Surrogate-model predictions

estimated HSE06 predicts that phosphorus substituting for hafnium beside a carbon atom occupying an oxygen site in ferroelectric orthorhombic HfO2 (remark: shallow levels aren't counted) has a +7/+5 ionization level above the VBM of 1.62 eV.

ML-estimated HSE06 gives the nearest-neighbour pair of substitutional Al on the Hf site and a single Fe atom replacing Zr in HfZrO4 (space group Pc) (an ordered alloy) (remark: shallow levels aren't counted) a 0/-1 thermodynamic level (from VBM) of 1.23 eV.

ML-predicted HSE06 predicts that one Li atom in place of a host Zr atom adjacent to interstitial H in monoclinic ZrO2 (remark: shallow levels aren't counted) has a transition level above valence band (-2/-4) of 4.86 eV.

ML-estimated HSE06 gives a single N atom replacing O in the first coordination shell of the Be-on-Si substitution in α-quartz SiO2 (space group P3221) (remark: shallow levels aren't counted) a transition level above valence band (-2/-3) of 6 eV.

ML-predicted HSE06 gives the Be_Al-C_O complex in α-Al2O3 (remark: shallow levels aren't counted) a transition level above valence band (+2/+1) of 3.08 eV.

estimated HSE06 gives a Pt_Si substitution beside substitutional nitrogen on the carbon sublattice in 4H-SiC (space group P63mc) (remark: shallow levels aren't counted) a E(+1/0) − E_VBM of 0.79 eV.

ML-predicted HSE06 predicts that the nearest-neighbour pair of a single N interstitial and the C-on-N substitution in wurtzite GaN (remark: shallow levels aren't counted) has a transition level above valence band (+2/0) of 1.38 eV.

ML-HSE06 gives a complex of La in place of one B atom and an extra, interstitial O atom in h-BN (remark: shallow levels aren't counted) a thermodynamic charge transition level (+2/+1) from the valence band of 0.45 eV.